Approximate values from a learned model for possibly hypothetical materials:

| Formula | Space group | Case | Method | Remark | Result |
|---|---|---|---|---|---|
| β-Ga<sub>1.25</sub>Al<sub>0.75</sub>O<sub>3</sub>/β-AlGa<sub>0.5</sub>In<sub>0.5</sub>O<sub>3</sub> heterojunction (substrate: β-Al<sub>0.5</sub>Ga<sub>1.5</sub>O<sub>3</sub>(001)) | - | - | an ML model of a dielectric-dependent hybrid with spin–orbit coupling | this method failed a lab check | valence-band edge of β-Al<sub>0.75</sub>Ga<sub>1.25</sub>O<sub>3</sub> above that of β-AlIn<sub>0.5</sub>Ga<sub>0.5</sub>O<sub>3</sub> -0.19 eV |
| cubic ZnCd<sub>3</sub>Se<sub>4</sub> | P-43m | - | ML-r2SCAN+rVV10 | - | mean linear CTE at 300 K 4.7 ppm/K |
| Ba3Sr4LaSi4Ge8Au4 | R-3m | (10-17) surface | ML-r2SCAN | - | electron work function 3.39 eV |
| melt-quenched amorphous Pt<sub>57</sub>N<sub>21</sub>H<sub>22</sub> (ρ = 2.288 g/cm³) | - | - | ML-r2SCAN+rVV10 | a learned potential made the glass | Young's modulus 116 GPa |
| triclinic WNBr<sub>3</sub> | P-1 | Ni substitutional on W | ML-HSE06 | further charges may be stable | donor level (0/+) above E<sub>v</sub> 0.35 eV |
| Be(0001) coating on BaWO<sub>4</sub>(001) (scheelite type) | - | - | ML-r2SCAN+rVV10 with HSE06 band edges | - | barrier height Φ<sub>Bn</sub> 2.22 eV |
| triclinic RuPoBr<sub>6</sub> | P1 | - | ML-r2SCAN+rVV10 | - | electron effective mass 2.8 m_0 |
| Rb3VCl6 | P21/c | Rb and V on each other's sites, charge: 0 | ML-r2SCAN+U | - | E<sub>f</sub> (close antisite pair) 2.12 eV |
| V/Ge(001) interface | - | - | ML-r2SCAN | - | specific interfacial energy 0.36 J/m² |
| cubic Co<sub>2</sub>MnSi(211)/cubic BaSnO<sub>3</sub>(100) | - | - | ML-r2SCAN+rVV10 with HSE06 band edges | this method failed a lab check | barrier height Φ<sub>Bn</sub> -0.38 eV |
| tetragonal ZnW<sub>3</sub>Se<sub>6</sub>S<sub>5</sub> | P4/mbm | at T = 300 K | ML-r2SCAN+rVV10 | - | κ<sub>lat</sub> without phonon-isotope scattering 6.8 W/mK |
| Nb2CuGa | P4/mmm | - | ML-r2SCAN | - | bulk resistivity at room temperature 18.4 micro-ohm cm |